Surrogate-model predictions

According to ML-r²SCAN, quasi-harmonic to first order, ZnCoAlS4 (P4_122) has a mean linear thermal expansion at 300 K by r2SCAN of 7.5 10⁻⁶/K.